Machine-learning estimates, not calculations

| crystal | theory | remark | work of separation W$_{sep}$ [J/m^2] |
|---|---|---|---|
| Fm-3m Cu(100) on P63/mmc Co(10-10) | surrogate r²SCAN+rVV10 | - | 3.7 |
| Re(0001)/SrTl(110) interface | surrogate r²SCAN+rVV10 | - | 2.3 |
| P-3m1 SiTe2(0001) on P6222 NbSi2(0001) | surrogate r²SCAN+rVV10 | - | 1.4 |
| Fm-3m Th(100) on R-3m KErS2(10-14) | surrogate r²SCAN+rVV10 | this method failed a lab check: work of separation | 1.2 |
| Pm-3n Nb3Te(111) on Fm-3m Ag(111) | surrogate r²SCAN+rVV10 | - | 2.3 |
| Al$_{3}$Sc(111) bonded to B-terminated MgB$_{2}$(0001) | surrogate r²SCAN+rVV10 | this method has passed no lab check, and failed one on pairs that react | 4.1 |
| Ag(100)/Sb$_{2}$Te$_{2}$Se(0001) interface | surrogate r²SCAN+rVV10 | this method failed a lab check: work of separation | 0.8 |
| HfB$_{12}$(110)/tetragonal ZrO$_{2}$(100) interface | surrogate r²SCAN+rVV10 | this method failed a lab check: work of separation | 2.9 |
| CrO$_{2}$(100)/IrO$_{2}$(110) interface | surrogate r²SCAN+rVV10 | - | 1.9 |
| Cu$_{3}$Sn(001)/MgH$_{2}$(101) interface | surrogate r²SCAN+rVV10 | this method failed a lab check: work of separation | 0.9 |
| I4/mcm TiSb2(110) on I4122 CdAs2(110) | surrogate r²SCAN+rVV10 | this method failed a lab check: work of separation | 0.9 |
| ZrB$_{12}$(100)/Si(100) interface | surrogate r²SCAN+rVV10 | this method failed a lab check: work of separation | 2.9 |
| Ni$_{3}$B(001)/hexagonal GaN(10-10) interface | surrogate r²SCAN+rVV10 | this method failed a lab check: work of separation | 3.4 |
| NiAl(111)/GaP(111)A interface | surrogate r²SCAN+rVV10 | this method failed a lab check: work of separation | 3.1 |
| BP(100)/Li$_{3}$Sb(100) interface | surrogate r²SCAN+rVV10 | - | 1.7 |
| Sr(0001)/BaMoO$_{4}$(101) interface | surrogate r²SCAN+rVV10 | this method failed a lab check: work of separation | 0.8 |